compound & space group & case & method & remark & result \\
\hline
P4/nmm BaHI(001) on Pmn21 Ag3PS4(010) & - & - & ML-r2SCAN+rVV10 with HSE06 band edges & - & VBO (BaHI − Ag$_{3}$PS$_{4}$) -0.16 eV \\
TiRhSb & F-43m, cubic & - & ML-r²SCAN & - & effective mass (holes) 0.90 m₀ \\
1L ZrSe$_{2}$/TaSe$_{2}$ interface & - & - & ML-r2SCAN+rVV10 with HSE06 band edges & this method failed a lab check & Schottky barrier Φ$_{n}$ 0.64 eV \\
MgSn$_{2}$O$_{5}$ & Cmcm, orthorhombic & Nb$_{Sn}$ center, in the growth that favours it most & ML-r2SCAN with HSE06 band edges & further charges may be stable & ΔH$_{f}$ (E$_{F}$ = E$_{VBM}$ + E$_{g}$/2) -0.51 eV \\
NbPd3 on Si(110) & - & - & ML-r²SCAN & - & interface energy per unit area -0.12 J/m^2 \\
BaZrO3 & Pm-3m & As on O's site, in the growth that favours it most & ML-r2SCAN with HSE06 band edges & further charges may be stable & ΔH$_{f}$ (E$_{F}$ = E$_{VBM}$ + E$_{g}$/2) 3.47 eV \\
crystalline NbRu on amorphous HfSiO4 with 7 O/nm² between them & - & - & ML-r²SCAN & a learned potential made the glass; this method failed a lab check & EWF 4.82 eV \\
ZnIn2Se2S2 & C2 & at 300 K & ML-r²SCAN & - & lattice thermal conductivity without isotope scattering 6.4 W/(m K) \\
Ni$_{15}$IrRh$_{2}$Se$_{36}$ & Amm2, orthorhombic & - & ML-r²SCAN & - & intraband plasma energy at the r2SCAN level 1.74 eV \\
Ho$_{2}$Te$_{2}$Se$_{5}$ & P2$_{1}$, monoclinic & - & ML-r2SCAN+rVV10 & 4f levels left out & predicted E$_{g}$ 0.45 eV \\
KMo$_{4}$S$_{8}$ & P-1, triclinic & - & ML-r²SCAN & - & plasma frequency ω$_{p}$ 1.31 eV \\
TcGa2Sn & P42/mnm & (211) surface, from the bulk band edges & ML-r²SCAN & - & valence band maximum below the vacuum level 4.51 eV \\